Estimates, from a fitted model

# ML-estimated bandgap [eV]; ML-estimated enthalpy of formation [eV/atom]
aluminum indium phosphide Al₀.₇₆In₀.₂₄P (Imm2, #44): 2.38 -0.66
La₂O₂.₇N₀.₃: 3.93 -3.50
barium aluminum phosphide Ba₃Al₂P₄: 1.78 -1.16
NaNdP2Se6: 1.98 -0.92
rubidium barium sulfide Rb₂Ba₃S₄: 3.59 -2.00
K₂S₆Se₄Si₄Zn: 3.41 -0.98
La2InSTe4: 0.81 -1.40
Cs₀.₀₃Sr₂.₉₇SbCl₃F₃: 2.83 -3.07
Na2Cd3(GeS4)2: 2.87 -0.82
lithium scandium molybdenum oxide LiScMo₂O₈: 3.85 -2.49
Ag₃S₀.₉Se₀.₁I (R3, #146): 1.05 -0.18
Nb-Fe-Bi compound NbFeBi: 0.46 -0.04
GdCuSeO: 2.56 -2.16
Zn₁.₀₄₅Cu₀.₀₅₅Ga₁.₈Ge₀.₁O₄: 4.11 -2.14
NbLiSe₂O₇: 3.80 -1.73
silver potassium scandium oxide Ag₀.₄K₀.₆ScO₂: 3.88 -2.86